# Machine-learning estimates for materials that may not exist (not simulated directly)

[ML-r2SCAN] MgZrZn17AgPd2 in Imm2: percentage of solar radiation absorbed by an opaque slab = 31.4 %
[ML-r2SCAN] Mg2Ni4C in Fd-3m: percentage of solar radiation absorbed by an opaque slab = 41.3 %
[ML-r2SCAN] Be4Sb2Ga in R-3m: percentage of solar radiation absorbed by an opaque slab = 43.6 %
[ML-r2SCAN] La2HfN3 in C2/c: percentage of solar radiation absorbed by an opaque slab = 67.8 %
[ML-r2SCAN+rVV10] Pd2CaS6 in C2/m: percentage of solar radiation absorbed by an opaque slab = 63.8 %
[ML-r2SCAN] Sc2Pd2Rh3 in R-3m: percentage of solar radiation absorbed by an opaque slab = 37.6 %
[ML-r2SCAN+rVV10] YSc2Te4 in C2/m: percentage of solar radiation absorbed by an opaque slab = 68.9 %
[ML-r2SCAN] Co7Ge4 in P-6m2: percentage of solar radiation absorbed by an opaque slab = 43.3 %
[ML-r2SCAN] ZrRe2 in P63/mmc: percentage of solar radiation absorbed by an opaque slab = 36.7 %
[ML-r2SCAN] BaCrReN4 in P-4m2: percentage of solar radiation absorbed by an opaque slab = 67.7 %
[ML-r2SCAN+rVV10] Eu3S4 in I-43d: percentage of solar radiation absorbed by an opaque slab = 78.1 %
[ML-r2SCAN] La2Co4ZnGe3 in P-4m2: percentage of solar radiation absorbed by an opaque slab = 46.1 %
[ML-r2SCAN] Ca2RuSc3 in Amm2: percentage of solar radiation absorbed by an opaque slab = 43.3 %
[ML-r2SCAN] SrNiCu2Si2 in P-3m1: percentage of solar radiation absorbed by an opaque slab = 40.1 %
[ML-r2SCAN] LaPdPt2 in C2/c: percentage of solar radiation absorbed by an opaque slab = 44.6 %
[ML-r2SCAN] La8HfScGe4Pd6 in F-43m: percentage of solar radiation absorbed by an opaque slab = 49.0 %
[ML-r2SCAN] Zr30Sn7B21N in P3m1: percentage of solar radiation absorbed by an opaque slab = 47.8 %
[ML-r2SCAN] Ca2FeZn in P4/mmm: percentage of solar radiation absorbed by an opaque slab = 34.6 %
[ML-r2SCAN] Ti2Al4Ga3Cu2Re in Cmmm: percentage of solar radiation absorbed by an opaque slab = 45.4 %
[ML-r2SCAN] Sc5Pt2Au2 in Cmce: percentage of solar radiation absorbed by an opaque slab = 42.6 %
[ML-r2SCAN] Y3Rh5Si2 in I4/mmm: percentage of solar radiation absorbed by an opaque slab = 43.1 %
[ML-r2SCAN] Hf3Ag2Ni4 in C2/m: percentage of solar radiation absorbed by an opaque slab = 45.3 %
[ML-r2SCAN] ordered Hf0.75Ti2.25SiC2 in P63/mmc: percentage of solar radiation absorbed by an opaque slab = 47.4 %
[ML-r2SCAN] Ga3Mo4 in R-3: percentage of solar radiation absorbed by an opaque slab = 42.0 %